Pb2ZrGeO6(110) slab (P4mm) / ML-DFT (r2SCAN) / directionally averaged tensile surface stress 0.51 N/m
Ca-Al-Sn compound CaAlSn (P6_3/mmc), (10-10) slab / ML-DFT (r2SCAN) / directionally averaged tensile surface stress 0.87 N/m
Ruddlesden-Popper distrontium iridium tetroxide(001) slab / ML-DFT (r2SCAN) / directionally averaged tensile surface stress 1.73 N/m
yttrium aluminum nitride Y3AlN4 (Cm), (010) slab / ML-DFT (r2SCAN) / directionally averaged tensile surface stress 0.95 N/m
K2Li2GeO4(001) slab (P-1) / ML-DFT (r2SCAN) / directionally averaged tensile surface stress 0.20 N/m
tricobalt phosphide (Co3P) (I-4), (101) slab / ML-DFT (r2SCAN) / directionally averaged tensile surface stress 1.98 N/m
rubidium silver vanadium sulfide Rb2AgVS4 (Fddd), (011) slab / ML-r²SCAN+rVV10 / directionally averaged tensile surface stress 0.11 N/m
ZrSbSi(001) slab (Pnma) / ML-DFT (r2SCAN) / directionally averaged tensile surface stress 1.07 N/m
Au3(AsF6)2F6(001) slab (P2_1/c) / ML-r²SCAN+rVV10 / directionally averaged tensile surface stress -0.03 N/m
Ho2Te2WSe3(100) slab (P2_1) / ML-DFT (r2SCAN) / directionally averaged tensile surface stress 0.48 N/m
Ca2SiO4 (P21/c), (011) surface / ML-DFT (r2SCAN) / directionally averaged tensile surface stress 0.15 N/m
Sr4H4BrFrN2Se3(110) slab (P2_1/c) / ML-r²SCAN+rVV10 / directionally averaged tensile surface stress 0.15 N/m
YSb2O4Cl(001) slab (P42_12) / ML-DFT (r2SCAN) / directionally averaged tensile surface stress 0.33 N/m
tin dioxide (SnO2) (P2_1/c), (111) slab / ML-DFT (r2SCAN) / directionally averaged tensile surface stress 2.25 N/m
Ba-In compound Ba3In5 (Cmcm), (111) slab / ML-DFT (r2SCAN) / directionally averaged tensile surface stress 0.44 N/m
silver vanadium telluride Ag2VTe3 (C2/m), (010) slab / ML-DFT (r2SCAN) / directionally averaged tensile surface stress 0.40 N/m
Ba2OBr2(130) slab (Ibam) / ML-DFT (r2SCAN) / directionally averaged tensile surface stress 0.21 N/m
Sr-Cd-Mg compound SrCd3Mg (P2_1/m), (100) slab / ML-DFT (r2SCAN) / directionally averaged tensile surface stress 0.46 N/m
LaAg3P2S8(31-1) slab (C2/c) / ML-DFT (r2SCAN) / directionally averaged tensile surface stress 0.10 N/m
In-Zn compound InZn4 (Cmcm), (101) slab / ML-DFT (r2SCAN) / directionally averaged tensile surface stress 0.90 N/m
MgIrAs (Pnma), (210) surface / ML-DFT (r2SCAN) / directionally averaged tensile surface stress 1.78 N/m
ZnFeSi2O6(001) slab (C2/c) / ML-r²SCAN+U / directionally averaged tensile surface stress 1.67 N/m
lutetium titanium sulfide Lu2Ti2S7 (C2/m), (111) slab / ML-DFT (r2SCAN) / directionally averaged tensile surface stress 0.27 N/m
mercury palladium telluride HgPd2Te3 (P-3m1), (0001) slab / ML-DFT (r2SCAN) / directionally averaged tensile surface stress 0.46 N/m
Zr10Se2S3(0001) slab (P-6m2) / ML-DFT (r2SCAN) / directionally averaged tensile surface stress 1.30 N/m
praseodymium rhodium germanide PrRhGe2 (Cmcm), (001) slab / ML-DFT (r2SCAN) / directionally averaged tensile surface stress 1.87 N/m
FeIr7 (Fm-3m), (110) surface / ML-DFT (r2SCAN) / directionally averaged tensile surface stress 2.90 N/m
bcc indium(100) slab / ML-DFT (r2SCAN) / directionally averaged tensile surface stress 0.59 N/m
bismuth (Bi) (Cmce), (001) slab / ML-r²SCAN+rVV10 / directionally averaged tensile surface stress 0.25 N/m
Y2RhSnSi (C2/m), (001) surface / ML-DFT (r2SCAN) / directionally averaged tensile surface stress 1.56 N/m
La-Ga-Ir-Os compound LaGaIr2Os2 (P2_1/c), (100) slab / ML-DFT (r2SCAN) / directionally averaged tensile surface stress 1.86 N/m
Co3Cu16Pd8 (Pmm2), (100) surface / ML-DFT (r2SCAN) / directionally averaged tensile surface stress 1.67 N/m